## tetragonal HoNi2Si2(001) surface (space group I4/mmm, tetragonal)
ML-r²SCAN results
adsorption energy of CO by r2SCAN: -1.79 eV

## Ti4C3 (space group R-3m), (10-17) surface
ML-r²SCAN results
adsorption energy of Cl by r2SCAN: -3.03 eV